Machine-learning estimates, not calculations

With surrogate r²SCAN+rVV10, we obtain for 413 MAX phase AlTi$_4$N$_3$ (0001) deposited on tetragonal Ba$_4$Sb$_2$O (001) (remark: this method failed a lab check: work of separation) a work of separation of 1.5 J/m². Calculations on tetragonal ZrSiS (001) deposited on trigonal Pd$_3$P$_2$S$_8$ (0001) with surrogate r²SCAN+rVV10 (remark: this method failed a lab check: work of separation) yield a work of separation of 0.2 J/m². Calculations on orthorhombic TlAgTe (100) deposited on tetragonal AgLaOS (001) with surrogate r²SCAN+rVV10 yield a work of separation of 1.1 J/m². With surrogate r²SCAN+rVV10, we obtain for orthorhombic Pt$_2$Ge$_3$ (201) deposited on cubic YN (100) (remark: this method failed a lab check: work of separation) a work of separation of 1.6 J/m². With surrogate r²SCAN+rVV10, we obtain for orthorhombic FeAl$_6$ (100) deposited on cubic CoSi (100) a work of separation of 2.7 J/m². Calculations on fcc Cu (111) deposited on cubic BaZrO$_3$ (110) with surrogate r²SCAN+rVV10 (remark: this method failed a lab check: work of separation) yield a work of separation of 1.1 J/m². Calculations on Pnma SrNbO3(010) on P4/mmm MnPd(001) with surrogate r²SCAN+rVV10 yield a work of separation of 3.1 J/m². Calculations on tetragonal ZnGa$_2$Te$_4$ (100) deposited on orthorhombic FeSe$_2$ (101) with surrogate r²SCAN+rVV10 yield a work of separation of 0.5 J/m². Calculations on tetragonal Pd$_4$S (100) deposited on tetragonal Ba$_2$TiSi$_2$O$_8$ (100) with surrogate r²SCAN+rVV10 (remark: this method failed a lab check: work of separation) yield a work of separation of 0.9 J/m². With surrogate r²SCAN+rVV10, we obtain for β′-NbRu (111) deposited on orthorhombic Au$_2$O$_3$ (110) (remark: this method failed a lab check: work of separation) a work of separation of 6.6 J/m². With surrogate r²SCAN+rVV10, we obtain for cubic LaH$_2$ (111) deposited on hexagonal TaSi$_2$ (0001) a work of separation of 2.3 J/m². Calculations on orthorhombic Zr$_2$Se (010) deposited on trigonal MgCl$_2$ (0001) with surrogate r²SCAN+rVV10 (remark: this method failed a lab check: work of separation) yield a work of separation of 0.5 J/m². Calculations on the Mo (110)–ThO$_2$ (111) interface with surrogate r²SCAN+rVV10 (remark: this method failed a lab check: a work of adhesion's change between two substrates) yield a work of separation of 1.5 J/m². Calculations on tetragonal NbAs (103) deposited on orthorhombic CaSO$_4$ (001) with surrogate r²SCAN+rVV10 (remark: this method failed a lab check: work of separation) yield a work of separation of 0.3 J/m². Calculations on CsCl-type PrCd (100) deposited on cubic Cs$_2$PbCl$_6$ (111) with surrogate r²SCAN+rVV10 (remark: this method failed a lab check: work of separation) yield a work of separation of 2 J/m². With surrogate r²SCAN+rVV10, we obtain for L12 CuAu$_3$ (111) deposited on cubic DyH$_2$ (111) a work of separation of 2.3 J/m². With surrogate r²SCAN+rVV10, we obtain for cubic RuAl (100) deposited on tetragonal SrS$_2$ (112) (remark: this method failed a lab check: work of separation) a work of separation of 3.2 J/m². With surrogate r²SCAN+rVV10, we obtain for the Sc (0001)–Sr-terminated SrMoO$_3$ (001) interface (remark: this method has passed no lab check, and failed one on pairs that react) a work of separation of 1.9 J/m². Calculations on cubic Mo$_3$Ga (111) deposited on tetragonal LuPO$_4$ (100) with surrogate r²SCAN+rVV10 (remark: this method failed a lab check: work of separation) yield a work of separation of 1.3 J/m². With surrogate r²SCAN+rVV10, we obtain for the Rh (001)–PtSi (011) interface (remark: this method has passed no lab check, and failed one on pairs that react) a work of separation of 4.2 J/m². Calculations on rutile IrO$_2$ (101) deposited on fcc Pt (100) with surrogate r²SCAN+rVV10 yield a work of separation of 2.7 J/m². With surrogate r²SCAN+rVV10, we obtain for hexagonal Be (10-11) deposited on orthorhombic La$_3$TaO$_7$ (110) (remark: this method failed a lab check: work of separation) a work of separation of 1.8 J/m². With surrogate r²SCAN+rVV10, we obtain for cubic LaCd (110) deposited on hexagonal Hf (10-10) a work of separation of 2.5 J/m². With surrogate r²SCAN+rVV10, we obtain for orthorhombic Ti$_3$B$_4$ (001) deposited on orthorhombic Pd$_3$S (111) a work of separation of 4.6 J/m².